None of the values below was calculated or measured; each is a machine-learned estimate of what the named method would yield. Some random noise has been added.

The interface segregation energy (lowest-energy interface site minus semiconductor bulk site) that estimated r2SCAN assigns to one Ru atom in an interstitial position at the plane of contact between YIn3 (relaxed from COD 1539399) and Ge(111) (remark: an idealized interface) is -2.65 eV.
Within the estimated HSE06 approximation, the binding energy (separated minus paired, all defects neutral) for the nearest-neighbour configuration of Ba on the Si sublattice and the Zn interstitial in SiGe (F-43m) takes the value 2.7 eV.
With the estimated HSE06 functional, the defect-defect binding energy for the 1NN complex of a single Nb interstitial with Sr on the Ge sublattice in Ge (remark: all defects neutral) works out to 2.57 eV.
The estimated r2SCAN functional places the segregation energy (energy change on moving the dopant from inside the semiconductor to its most stable interface site) for a substitutional B atom sitting between the CaSi film and the Ge(110) surface (remark: an idealized interface) at -0.1 eV.
According to estimated r2SCAN+rVV10, the relaxed separation work for the interface between CuZn(110) and MoB2(01-12) (rhombohedral MoB2 structure) containing F at a coverage of 0.56 ML (remark: this method has passed no lab check, and failed one on pairs that react) equals 0.7 J/m2.
The segregation energy (minimum dopant energy over interface sites minus its energy within the semiconductor) obtained with estimated r2SCAN for the Fe_i defect at the boundary between Si(001) and a film of amorphous SiO2 (remark: an idealized interface; a learned potential made the glass) is about -0.4 eV.
The estimated HSE06 result for the pair binding strength (energy by which the neutral pair lies below its separate neutral constituents) of a defect pair in Al2O3 (C2/m) with a single Ta interstitial next to Sb occupying one O site is 4.7 eV.
The estimated HSE06 prediction for the binding energy (drop in energy from two distant neutral defects to one neutral pair) of the nearest-neighbour configuration of a single Na interstitial and C substituting for O in polar orthorhombic HfO2 is about 3.3 eV.
